Surrogate-model predictions

monoclinic HfO2, single P atom replacing Hf as a nearest neighbour of the Nb_Hf substitutional defect by ML-HSE06 => binding energy (positive if they attract) (Nb_Hf(-1) + P_Hf(-1) → Nb_Hf–P_Hf(-2)) 0.05 eV
wurtzite ZnO in P63mc, C on Zn's site next to Cl on O's site by estimated HSE06 => binding energy for all-neutral constituents 1 eV
α-quartz GeO2 in P3121, first-neighbour pair formed by a single Na atom replacing Ge and the C interstitial by surrogate HSE06 => pair binding energy at total charge -2 3.64 eV
alpha-quartz SiO2 in P3221, N occupying one O site paired with an extra O atom between lattice sites at nearest-neighbour distance by ML-predicted HSE06 (remark: shallow levels aren't counted) => -1/-3 thermodynamic level (from VBM) 6.1 eV
bulk hexagonal BN, C on B's site next to Cl on N's site by surrogate HSE06 => binding energy (positive if they attract) (between neutral defects) 1.85 eV
zinc-blende CdTe, F interstitial with charge -1 by ML-estimated r2SCAN => energy barrier for diffusion (excluding formation) 0.92 eV
InGaZnO4 in P2/m, Zn monovacancy immediately neighbouring one Si atom in place of a host Zn atom, an ordered alloy by estimated HSE06 => binding energy of the neutral pair 5.39 eV
monoclinic ZrO2 in P21/c, Mg_Zr-V_Zr complex by estimated HSE06 => pair binding energy at total charge -2 0.6 eV